crystal	space group	method	E_form [eV/atom]
Hf2Sc6GaGe8B3	C2/m	ML-r2SCAN	-0.7
ZrPd2Si2	P213	ML-r2SCAN	-0.7
Sc6Co2Ru	Immm	ML-r2SCAN	-0.2
HfUTeSI2	Cm	ML-optB86b-vdW	-1.0
MgB2S4O16	P3	ML-r2SCAN	-1.8
Sn2GeI6	Fddd	ML-r2SCAN+rVV10	-0.4
Hf2Mn4Pb2SnC4	P-6m2	ML-PBEsol	-0.2
BiIn2TeO8	Cmmm	ML-r2SCAN	-1.4